ML estimates for real and hypothetical materials (not simulated directly):

[ML-r2SCAN] (010)-oriented monoclinic Mg₂ZnS₃ surface (Cc): surface formation energy = 0.6 J/m^2
[ML-r²SCAN+rVV10] (213̄1)-oriented hexagonal Mo₃Ru₃As₂P surface (P6̄2m): surface formation energy = 2.2 J/m^2
[ML-r2SCAN] NbFe2C2 (P-3m1), (11-1) surface: surface formation energy = 1.8 J/m^2
[ML-r²SCAN+rVV10] (110)-oriented orthorhombic Na₂PtSe₂ surface (Cmc2₁): surface formation energy = 0.6 J/m^2
[ML-r2SCAN] (110)-oriented cubic Ta₃Hf₁₃ surface (Pm3̄m): surface formation energy = 2.0 J/m^2
[ML-r2SCAN] (112̄0)-oriented hexagonal LaGa₃Pd₂ surface (P6/mmm): surface formation energy = 1.1 J/m^2
[ML-r²SCAN+rVV10] (0001)-oriented trigonal BiMoTlO₆ surface (P312): surface formation energy = 0.5 J/m^2
[ML-r2SCAN] (401̄)-oriented monoclinic Y₂Co₂B₂C surface (C2/m): surface formation energy = 1.9 J/m^2
[ML-r²SCAN+rVV10] (110)-oriented tetragonal Cs₂PdI₄ surface (P4/mmm): surface formation energy = 0.2 J/m^2
[ML-r2SCAN] ZrNb2Fe5 (P63mc), (11-20) surface: surface formation energy = 2.5 J/m^2
[ML-r2SCAN] (001)-oriented triclinic CaCd₂Ge₃O₉ surface (P1̄): surface formation energy = 0.8 J/m^2
[ML-r2SCAN] (011)-oriented orthorhombic PdSn₅As₄ surface (Imm2): surface formation energy = 0.5 J/m^2
[ML-r2SCAN] (101)-oriented tetragonal Y₂FeAl₄Ge₂ surface (I4/mmm): surface formation energy = 1.4 J/m^2
[ML-r²SCAN+rVV10] (101̄)-oriented monoclinic W₂₆S₅₃ surface (Pm): surface formation energy = 0.9 J/m^2
[ML-PBEsol] (202̄5)-oriented rhombohedral HfNbC₂ surface (R3m): surface formation energy = 2.6 J/m^2
[ML-r2SCAN] (100)-oriented monoclinic Sr₄Ti₅Ta₄O₂₂ surface (C2/m): surface formation energy = 1.2 J/m^2
[ML-r2SCAN] (110)-oriented tetragonal U₂RuN₂ surface (P4₂/mbc): surface formation energy = 1.5 J/m^2
[ML-r2SCAN] (101)-oriented tetragonal Ba₂PdTiO₅ surface (P4/mmm): surface formation energy = 1.0 J/m^2
[ML-r²SCAN+rVV10] (011)-oriented triclinic ZrI₂ surface (P1̄): surface formation energy = 0.2 J/m^2
[ML-r²SCAN+rVV10] (100)-oriented tetragonal CsRbCdSnTe₄ surface (P4̄2c): surface formation energy = 0.3 J/m^2
[ML-r2SCAN] (111)-oriented monoclinic CuPdF₅ surface (C2/c): surface formation energy = 0.4 J/m^2
[ML-r2SCAN] MnFeB2 (Pmc21), (010) surface: surface formation energy = 2.5 J/m^2
[ML-r2SCAN] (113)-oriented orthorhombic CaZn₂Sc surface (Amm2): surface formation energy = 1.0 J/m^2
[ML-r²SCAN+rVV10] Sr2BeSb2 (Ibam), (010) surface: surface formation energy = 0.5 J/m^2
[ML-r2SCAN] NaSrP (P4/nmm), (102) surface: surface formation energy = 0.6 J/m^2
[ML-r2SCAN] (310)-oriented cubic CaRh₃C surface (Pm3̄m): surface formation energy = 1.9 J/m^2
[ML-r2SCAN] YZr2N3 (P4/mmm), (111) surface: surface formation energy = 1.7 J/m^2
[ML-r2SCAN] (110)-oriented monoclinic Tl₂ThI₆ surface (C2/c): surface formation energy = 0.1 J/m^2
[ML-r²SCAN+rVV10] Y2Al5Zn4GaTe16 (P-42m), (101) surface: surface formation energy = 0.5 J/m^2
[ML-r2SCAN] Ni3Ge4 (P1), (130) surface: surface formation energy = 1.1 J/m^2
[ML-r²SCAN+rVV10] (100)-oriented tetragonal Cu₂CrIn₂S₅ surface (I4̄): surface formation energy = 0.7 J/m^2
[ML-r2SCAN] (101̄0)-oriented hexagonal Cu₂SnO₅ surface (P6₃/mmc): surface formation energy = 0.6 J/m^2